This document contains no calculations or measurements, only machine-learned estimates of what each named method would give. Some random noise has been added.

For RuAl(110) deposited over C impurities at 1.0e15 cm⁻² on Al2O3(100) (β-gallia structure) (remark: this method failed a lab check: a work of adhesion's change between two substrates), the film-substrate work of separation (including relaxation, with the impurity remaining on the surface where it is more stable) expected from ML-predicted r2SCAN+rVV10 is 0.4 J/m².
Note on La(111) bonded to B-ended Ta2B(001) (CuAl2 structure) with N at a dose of 1.0e15 cm^-2 in between (remark: not checked against measurements): separation energy per unit area (after relaxation, impurity kept on the side that minimizes the energy) with ML-predicted r2SCAN is 2.29 J/m2.
ML-predicted r2SCAN+rVV10 | Au(001) on rhombohedral MoB2-type MoB2(10-14) with B at an areal density of 10.0 nm^-2 trapped beneath the film (remark: this method has passed no lab check, and failed one on pairs that react) | work of separation after relaxation | 2.09 J/m²
Going by ML-predicted r2SCAN, the impurity-modified work of separation for the Rh(001)/La2O3(0001) (A-type sesquioxide structure) junction incorporating N at 10.3 atoms per nm² (remark: not checked against measurements) should be 0.41 J/m².
Within the ML-predicted r2SCAN approximation, the work of adhesion (energy per area to part the interface into relaxed surfaces, leaving the impurity where the energy is lower) for an overlayer of Ru(0001) on rock salt-type LiF(001) with a sheet density of 9.2e14 S atoms per cm² at the buried interface (remark: not checked against measurements) takes the value about 0.1 J/m2.
The entry for TiN(001) on ZrO2(-111) (baddeleyite structure) with B impurities at 1.0e15 cm⁻² where the two meet (remark: not checked against measurements) records the ML-predicted r2SCAN work of separation (relaxed separated slabs minus the joined interface, per unit area, with the impurity on its preferred side) as 1.0 J/m2.
For reference, the ML-predicted r2SCAN interfacial work of separation for Zr-ended aluminium diboride-type ZrB2(0001) covered first with 11.5 atoms/nm² of N and then with CuAu(101) (remark: not checked against measurements) is about 1.2 J/m².
Our ML-predicted r2SCAN+rVV10 estimate of the film-substrate work of separation (including relaxation, with the impurity remaining on the surface where it is more stable) for WO3(010) (monoclinic tungsten trioxide structure) covered first with 8.1 atoms/nm² of Mg and then with Cu(111) (remark: this method failed a lab check: a work of adhesion's change between two substrates) is 1.92 J/m2.
The relaxed work of separation (impurity left on the energetically preferred surface) obtained with ML-predicted r2SCAN for Ag(111) on rock salt-type VN(001) with H at a dose of 7.2e14 cm^-2 between them (remark: not checked against measurements) is about 1.01 J/m2.
